Rough figures, taken from calculations and perturbed at random

| Crystal | Space group | System | Functional | Remark | Result |
|---|---|---|---|---|---|
| bixbyite In2O3 | Ia-3 | interstitial magnesium (Mg_i) diffusion, charge state +2 | approximate HSE06 hybrid DFT | - | 3D migration barrier 0.57 eV |
| monoclinic ZrO2 | - | carbon–strontium defect pair (C_O–Sr_Zr) | approximate HSE06 hybrid DFT | C_O–Sr_Zr(+4) is lower with its parts further apart; the host may rearrange around C_O–Sr_Zr(+4); C_O–Sr_Zr(+4) may not be converged; C_O(+6) may not be converged | association energy ((C_O-Sr_Zr)⁺⁴ formed from C_O⁺⁶ + Sr_Zr⁻², energy released on pairing) 2.62 eV |
| diamond cubic Si | Fd-3m | divacancy (V2) (Vac_Si–Vac_Si) | approximate HSE06 hybrid DFT | - | (+1/0) level relative to the valence band maximum -0.29 eV |
| monoclinic HfO2 | P21/c | migration of the F_O–Vac_O pair, charge state +3 | approximate HSE06 hybrid DFT | The guest and the vacancy have formal charges of one sign, so they may repel, and be kept together only by the definition | migration barrier in the (1 0 0) plane 1.05 eV |
| hexagonal La2O3 | P-3m1 | Si on La's site next to Sr on La's site | approximate HSE06 hybrid DFT | - | (+1/0) level relative to the valence band maximum 0.51 eV |
| θ-Al2O3 | C2/m | migration of the La_Al–Vac_Al pair, charge state -3 | approximate r2SCAN meta-GGA | The r2SCAN search in the smaller supercell gave a path whose top lies 0.3 eV above this path's highest saddle in that same cell | [0 1 0] migration barrier 2.71 eV |
| cubic diamond (C) | - | boron–magnesium defect pair (B_C–Mg_C) | approximate HSE06 hybrid DFT | - | (-1/-2) level relative to the valence band maximum 4.09 eV |
| wurtzite GaN | - | indium–gallium defect pair (In_Ga–Ga_i) | approximate HSE06 hybrid DFT | - | association energy (EF = Ev + Eg/2, energy released on pairing) 0.34 eV |
| 4H-SiC | - | carbon–hydrogen defect pair (C_Si–H_i) | approximate HSE06 hybrid DFT | - | association energy ((C_Si-H_i)⁰ formed from C_Si⁰ + H_i⁰, energy released on pairing) 2.48 eV |
| InGaZnO4 | P2/m | gallium–silicon defect pair (Ga_Zn–Si_Ga), ordered alloy structure | approximate HSE06 hybrid DFT | - | association energy (n-type limit, EF = Ec, energy released on pairing) -0.42 eV |
| ZrSiO4 | I41/amd | Mg migration by the interstitial mechanism, zircon-type, charge +2 | approximate r2SCAN meta-GGA | - | [0 0 1] migration barrier 0.36 eV |
| α-BeO | - | beryllium divacancy (Vac_Be–Vac_Be) | approximate HSE06 hybrid DFT | v_Be–v_Be(-3) may not be converged; v_Be–v_Be can rearrange into a lower defect | association energy ((Vac_Be-Vac_Be)⁻³ formed from Vac_Be⁻² + Vac_Be⁻¹, energy released on pairing) -0.08 eV |
| ordered Hf0.5Zr0.5O2 | Pc | carbon–nitrogen defect pair (C_O–N_O), ordered alloy structure | approximate HSE06 hybrid DFT | a level of C_O–N_O may be missing | (+3/+1) level relative to the valence band maximum 2.88 eV |
| wurtzite AlN | P63mc | interstitial helium (He_i) diffusion, charge state 0 | approximate HSE06 hybrid DFT | - | [0 0 1] migration barrier 1.96 eV |
| diamond-cubic Ge | Fd-3m | vacancy of Ge next to a vacancy of Ge | approximate HSE06 hybrid DFT | - | (-3/-4) level relative to the valence band maximum 0.36 eV |
| low quartz (SiO2) | - | arsenic–carbon defect pair (As_Si–C_O) | approximate HSE06 hybrid DFT | As_Si–C_O(+1) can rearrange into a lower defect; As_Si–C_O can rearrange into a lower defect; the host may rearrange around As_Si–C_O(+2) | (+2/+1) level relative to the valence band maximum 0.54 eV |
| MgO | Fm-3m | B on Mg's site next to Na on Mg's site | approximate HSE06 hybrid DFT | - | (0/-1) level relative to the valence band maximum 6.71 eV |
| beta-Ga2O3 | C2/m | aluminum–beryllium defect pair (Al_Ga–Be_Ga) | approximate HSE06 hybrid DFT | - | association energy ((Al_Ga-Be_Ga)⁰ formed from Al_Ga⁰ + Be_Ga⁰, energy released on pairing) 0.08 eV |
| garnet Y3Al5O12 | Ia-3d | interstitial sodium (Na_i) diffusion, charge state +1 | approximate HSE06 hybrid DFT | - | [1 -1 1] migration barrier 0.48 eV |
| zircon-type HfSiO4 | I41/amd | interstitial bromine (Br_i) diffusion, charge state -1 | approximate r2SCAN meta-GGA | In r2SCAN a form with the displaced host atom further from the guest, or the host further rearranged, lies up to 1.1 eV below the lowest compact form | [0 0 1] migration barrier 0.27 eV |
| GeO2 | P3121 | Fe migration by the interstitial mechanism, α-quartz, charge +2, unpaired electrons: 4 | approximate r2SCAN meta-GGA | - | [0 0 1] migration barrier 0.49 eV |
| cubic ZnS | - | aluminum–hydrogen defect pair (Al_Zn–H_i) | approximate HSE06 hybrid DFT | - | association energy ((Al_Zn-H_i)⁺² formed from Al_Zn⁺¹ + H_i⁺¹, energy released on pairing) -0.61 eV |
| zincblende BAs | F-43m | migration of the P_As–Vac_As pair, charge state +1 | approximate HSE06 hybrid DFT | r2SCAN's barrier changed by +0.53 eV from the smaller supercell to the larger, so it may not be converged in the cell's size; The final single points moved r2SCAN's barrier by -0.16 eV, so it depends on the k-points, or on which electronic state a run finds; In r2SCAN the search met a form with two or more host atoms on other elements' sites, 4.3 eV under the path's top; In r2SCAN a state with 2 unpaired electrons is lower at the lowest form or the saddle, and no path was calculated in it | 3D migration barrier 5.21 eV |
| zincblende GaAs | - | arsenic–arsenic defect pair (As_Ga–As_Ga) | approximate HSE06 hybrid DFT | the host may rearrange around As_Ga–As_Ga(0) | association energy (neutral defects, energy released on pairing) 0.38 eV |